Calculated results with some random noise added

{"compound": "wurtzite GaN", "space_group": "P63mc", "system": "Mg on Ga's site next to a vacancy of Ga", "method": "approximate HSE06 hybrid DFT", "remark": "Mg_Ga–v_Ga(+2) can rearrange into a lower defect; the host may rearrange around Mg_Ga–v_Ga(+2); Mg_Ga–v_Ga can rearrange into a lower defect", "association energy (positive means attraction) for E_F at the VBM [eV]": 1.62}
{"compound": "monoclinic HfO2", "space_group": "P21/c", "system": "Ca-Ba pair (Ca_Hf–Ba_Hf)", "method": "approximate HSE06 hybrid DFT", "remark": "the host may rearrange around Ba_Hf–Ca_Hf(+1); a lower state of Ba_Hf–Ca_Hf(+1) may be missing; the host may rearrange around Ba_Hf(+1); a lower state of Ba_Hf(+1) may be missing; the host may rearrange around Ca_Hf(0)", "association energy (positive means attraction) for Ba_Hf^• + Ca_Hf^× ⇌ (Ba_Hf–Ca_Hf)^• [eV]": 1.69}
{"compound": "diamond cubic Si", "system": "Ge-Al pair (Ge_Si–Al_Si)", "method": "approximate HSE06 hybrid DFT", "association energy (positive means attraction) for Al_Si′ + Ge_Si^× ⇌ (Al_Si–Ge_Si)′ [eV]": 0.51}
{"compound": "alpha-Al2O3", "space_group": "R-3c", "system": "La-C pair (La_Al–C_Al)", "method": "approximate HSE06 hybrid DFT", "association energy (positive means attraction) for C_Al^• + La_Al^× ⇌ (C_Al–La_Al)^• [eV]": 0.68}
{"compound": "low quartz (SiO2)", "system": "Li-N pair (Li_i–N_O)", "method": "approximate HSE06 hybrid DFT", "remark": "the host may rearrange around N_O–Li_i(-2); some electrons of N_O–Li_i(-2) may be the host's own; the host may rearrange around Li_i(-1)", "association energy (positive means attraction) for N_O′ + Li_i′ ⇌ (N_O–Li_i)′′ [eV]": -0.14}
{"compound": "β-Ga2O3", "space_group": "C2/m", "system": "C on O's site next to N on O's site", "method": "approximate HSE06 hybrid DFT", "association energy (positive means attraction) for C_O^× + N_O′ ⇌ (C_O–N_O)′ [eV]": 1.84}
{"compound": "4H-SiC", "system": "complex of substitutional vanadium on the Si site and substitutional Mg on the Si site", "method": "approximate HSE06 hybrid DFT", "association energy (positive means attraction) for Mg_Si′ + vanadium_Si^× ⇌ (Mg_Si–vanadium_Si)′ [eV]": 0.88}
{"compound": "HfZrO4", "space_group": "Pc", "system": "Sc-Al pair (Sc_Hf–Al_Zr), compositionally ordered alloy", "method": "approximate HSE06 hybrid DFT", "remark": "Al_Zr–Sc_Hf(+2) can rearrange into a lower defect; the host may rearrange around Al_Zr–Sc_Hf(+2); Al_Zr–Sc_Hf can rearrange into a lower defect; the host may rearrange around Al_Zr(+1); the host may rearrange around Sc_Hf(+1)", "association energy (positive means attraction) for Fermi level at the host's own trapped hole's level [eV]": 0.54}
{"compound": "wurtzite ZnO", "system": "N-Cu pair (N_O–Cu_Zn)", "method": "approximate HSE06 hybrid DFT", "association energy (positive means attraction) for neutral defects [eV]": 0.26}
{"compound": "wurtzite AlN", "space_group": "P63mc", "system": "Si on Al's site next to Si on Al's site", "method": "approximate HSE06 hybrid DFT", "association energy (positive means attraction) for Si_Al^• + Si_Al^• ⇌ (Si_Al–Si_Al)^•• [eV]": -0.71}
{"compound": "hafnon (HfSiO4)", "system": "H-vacancy pair (H_i–V_Si)", "method": "approximate HSE06 hybrid DFT", "remark": "the host may rearrange around v_Si–H_i(+1); v_Si(0) can rearrange into a lower defect; v_Si can rearrange into a lower defect", "association energy (positive means attraction) for V_Si^× + H_i^• ⇌ (V_Si–H_i)^• [eV]": 2.26}